Cr(110) deposited on CaWO4(001) (scheelite type) was studied in ML-r²SCAN+rVV10 with HSE06 band edges, where its electron barrier equals 1.14 eV.
Within ML-r²SCAN+rVV10 with HSE06 band edges, Ga(010) deposited on LaAlO3(11−20) (rhombohedral perovskite type) is found to have an electron barrier of 1.45 eV.
Pt3Sn(111) deposited on ZrSiO4(101) (zircon type) was studied in ML-r²SCAN+rVV10 with HSE06 band edges, where its electron barrier equals 3.47 eV.
Zr(0001) on NaF(110) (rock salt structure) was studied in ML-r²SCAN+rVV10 with HSE06 band edges, where its electron barrier equals 1.75 eV.
Within ML-r²SCAN+rVV10 with HSE06 band edges, AgMg(110) on SrO(001) (rock salt structure) is found to have an electron barrier of 1.88 eV.
Tl(0001) deposited on TiO2-terminated BaTiO3(001) (cubic perovskite type) was studied in ML-r²SCAN+rVV10 with HSE06 band edges, where its electron barrier equals -0.03 eV.
Tl(0001) deposited on BaO-terminated BaZrO3(001) (cubic perovskite type) was studied in ML-r²SCAN+rVV10 with HSE06 band edges, where its electron barrier equals 1.87 eV.
Cu(001) deposited on CaF2(110) (fluorite type) was studied in ML-r²SCAN+rVV10 with HSE06 band edges, where its electron barrier equals 4.24 eV.
Pb(001) on KCl(001) (rock salt structure) was studied in ML-r²SCAN+rVV10 with HSE06 band edges, where its electron barrier equals 2.97 eV.
Pd(111) on MgF2(101) (rutile structure) was studied in ML-r²SCAN+rVV10 with HSE06 band edges, where its electron barrier equals 3.94 eV.
Pt(111) deposited on Zr-terminated CaZrO3(010) (orthorhombic perovskite type) was studied in ML-r²SCAN+rVV10 with HSE06 band edges, where its electron barrier equals 3.05 eV.
Within ML-r²SCAN+rVV10 with HSE06 band edges, Os(0001) deposited on YPO4(100) (zircon type) is found to have an electron barrier of 3.90 eV.